Estimated by a model fitted to DFT

{"compound": "Fm-3m CoSi2(111) on P-3m1 CaCd2As2(0001)", "method": "surrogate r2SCAN+rVV10", "remark": "this method failed a lab check: work of separation", "work of separation [J/m²]": 1.39}
{"compound": "Ru(10-10)/NaI(110) interface", "method": "surrogate r2SCAN+rVV10", "remark": "this method failed a lab check: work of separation", "work of separation [J/m²]": 0.99}
{"compound": "hexagonal NbN(10-10)/CaS(100) interface", "method": "surrogate r2SCAN+rVV10", "remark": "this method failed a lab check: work of separation", "work of separation [J/m²]": 0.48}
{"compound": "FeAl3Si2(001)/TmAu(111) interface", "method": "surrogate r2SCAN+rVV10", "work of separation [J/m²]": 2.96}
{"compound": "Pnma GeSe(001) on F-43m InAs(110)", "method": "surrogate r2SCAN+rVV10", "work of separation [J/m²]": 0.4}
{"compound": "Pmn21 AgCd2GaS4(010) on I4/mmm Sr4P2O(110)", "method": "surrogate r2SCAN+rVV10", "work of separation [J/m²]": 0.93}
{"compound": "Im-3m W(100) on I4/mmm Gd2BiO2(103)", "method": "surrogate r2SCAN+rVV10", "work of separation [J/m²]": 3.04}
{"compound": "Cu3TaS4(110)/SiC2N4(110) interface", "method": "surrogate r2SCAN+rVV10", "work of separation [J/m²]": 0.32}
{"compound": "Fd-3m LiGa(111) on Pm-3m AuZn(100)", "method": "surrogate r2SCAN+rVV10", "work of separation [J/m²]": 1.8}
{"compound": "Pm-3m YMg(110) on Pnma SrTa2O6(100)", "method": "surrogate r2SCAN+rVV10", "remark": "this method failed a lab check: work of separation", "work of separation [J/m²]": 1.98}
{"compound": "CaAg(001)/ZrB12(100) interface", "method": "surrogate r2SCAN+rVV10", "work of separation [J/m²]": 2.35}
{"compound": "C2/m Nb2Se(001) on Imm2 Cu2GeTe3(010)", "method": "surrogate r2SCAN+rVV10", "work of separation [J/m²]": 0.65}
{"compound": "ThN(100)/Pt2Si(100) interface", "method": "surrogate r2SCAN+rVV10", "work of separation [J/m²]": 2.67}
{"compound": "P63/mmc Tl(0001) on P6/mmm ThIr5(0001)", "method": "surrogate r2SCAN+rVV10", "work of separation [J/m²]": 2.63}
{"compound": "Fd-3m LuRh2(111) on I4/mmm In(101)", "method": "surrogate r2SCAN+rVV10", "work of separation [J/m²]": 2.72}
{"compound": "Fm-3m Mg2Ge(111) on 4H SiC(10-10)", "method": "surrogate r2SCAN+rVV10", "work of separation [J/m²]": 1.7}
{"compound": "Fm-3m Al(100) on Pm-3m Sr3SnO(110)", "method": "surrogate r2SCAN+rVV10", "work of separation [J/m²]": 1}
{"compound": "F-43m GaSb(110) on Ibam SiSe2(010)", "method": "surrogate r2SCAN+rVV10", "work of separation [J/m²]": 0.19}
{"compound": "Sr2Ta2O7(010)/SnO(001) interface", "method": "surrogate r2SCAN+rVV10", "work of separation [J/m²]": 0.34}
{"compound": "P4/mbm Mo3B2(100) on I-4 ZnAl2Te4(100)", "method": "surrogate r2SCAN+rVV10", "remark": "this method failed a lab check: work of separation", "work of separation [J/m²]": 1.87}
{"compound": "ZrW2(110)/BaTe3(001) interface", "method": "surrogate r2SCAN+rVV10", "remark": "this method failed a lab check: work of separation", "work of separation [J/m²]": 2.66}
{"compound": "Mo2N(100)/SrAs(10-10) interface", "method": "surrogate r2SCAN+rVV10", "remark": "this method failed a lab check: work of separation", "work of separation [J/m²]": 2.14}
{"compound": "ZrSi2(001)/Pr2O2S(0001) interface", "method": "surrogate r2SCAN+rVV10", "remark": "this method failed a lab check: work of separation", "work of separation [J/m²]": 1.23}
{"compound": "α-W(111)/Ti6Ge5(011) interface", "method": "surrogate r2SCAN+rVV10", "work of separation [J/m²]": 4.42}